Neural-network predictions for possibly hypothetical materials (not simulated directly).

We ran ML-DFT-HSE06 on BaY₂TiO₆ (P6₃/mcm) and found that its high-frequency relative permittivity is 3.64. We ran ML-DFT-r2SCAN on LaSrCu2O2Te2 (P4mm) and found that its predicted Eg is 0.00 eV. We ran ML-DFT-r2SCAN on La solute in Co at 600 K and found that its free energy of grain boundary segregation is -1.98 eV. We ran ML-HSE06 with spin–orbit coupling on In0.5Al0.125Ga0.375P/In0.25Ga0.75As on GaAs(001) (remark: this method failed a lab check) and found that its valence-band offset (In₀.₅Al₀.₁₂₅Ga₀.₃₇₅P minus In₀.₂₅Ga₀.₇₅As) is -0.64 eV. We ran ML-DFT-HSE06 on a (100)-oriented surface of CuScSnSe₃ (Pnma) (from the bulk band edges) and found that its ionization potential (IP) is 4.89 eV. We ran ML-DFT-r2SCAN on a (112̄6)-oriented surface of barium titanium trisulfide (P6₃/mmc) and found that its E_surf is 0.39 J/m^2. We ran ML-DFT-r2SCAN on BaLa2Ni6 (P6/mmm) and found that its G-modulus is 27.8 GPa. When NiSnP (P-62m) is calculated with ML-DFT-r2SCAN, the ρ(300 K) is 28.7 micro-ohm cm. We ran ML-r2SCAN+rVV10 on Sr₆Bi₂NS (Fm3̄m) and found that its formation enthalpy is -1.25 eV atom⁻¹. When a (101̄2)-oriented surface of VPd₂Al₃ (P3̄m1) is calculated with ML-DFT-r2SCAN, the work function is 4.64 eV. When MgB₂SbAsSe₄ (P3m1) is calculated with ML-DFT-r2SCAN, the G-modulus is 20.6 GPa. We ran ML-r2SCAN+rVV10 on Ti-terminated TiB₂(0001) with an Ag(111) overlayer (remark: this method failed a lab check) and found that its separation work is 3.38 J/m^2.